At the ML-r²SCAN+SOC level, CoNaNiO4 (space group C2/m) shows an electronic band gap at the r2SCAN+SOC level of 1.05 eV. According to ML-r²SCAN+SOC, Ca5Lu4ZnS12 (space group Amm2) has an electronic band gap at the r2SCAN+SOC level of 2.05 eV.